Neural-network predictions for possibly hypothetical materials (not simulated directly).

We ran ML-DFT (r2SCAN) on Al₄Nb₂Sn₃C₃ (C2/c) and found that its density of electronic states at εF is 0.32 per eV per atom. We ran ML-DFT (r2SCAN) on Be₂Fe₂Zn₂N (C2/m) and found that its density of electronic states at εF is 0.26 per eV per atom. We ran ML-DFT (r2SCAN) on Ag₄SbO (P4/mmm) and found that its density of electronic states at εF is 0.19 per eV per atom. When Pd₂Au (P-3m1) is calculated with ML-DFT (r2SCAN), the density of electronic states at εF is 1.1 per eV per atom. We ran ML-DFT (r2SCAN) on Nd₂ThPt₂ (C2/m) and found that its density of electronic states at εF is 0.8 per eV per atom. When MnZn₈Re₄Ag₃O₂₄ (Pnnm) is calculated with ML-r2SCAN+U, the density of electronic states at εF is 0.12 per eV per atom. We ran ML-DFT (r2SCAN) on Hf₆Cu₇Zn₁₆ (Fm-3m) and found that its density of electronic states at εF is 0.41 per eV per atom. We ran ML-DFT (r2SCAN) on ordered SrIn₀.₇₅Ga₀.₂₅ (Pmm2) and found that its density of electronic states at εF is 0.49 per eV per atom. When LiVSbPd₆ (F-43m) is calculated with ML-DFT (r2SCAN), the density of electronic states at εF is 0.56 per eV per atom. When Ni₉PdPt₂ (P4/mmm) is calculated with ML-DFT (r2SCAN), the density of electronic states at εF is 1.3 per eV per atom. When In₃ZrMn₄ (R-3m) is calculated with ML-DFT (r2SCAN), the density of electronic states at εF is 0.60 per eV per atom. When Sc3P2Se (P63/mmc) is calculated with ML-DFT (r2SCAN), the density of electronic states at εF is 0.24 per eV per atom.